Estimated by a model fitted to DFT

* α-quartz SiO2, 1NN complex of the As_Si substitutional defect with the As-on-O substitution: surrogate HSE06 (remark: shallow levels aren't counted) transition level for 0/-2 relative to the VBM 5.91 eV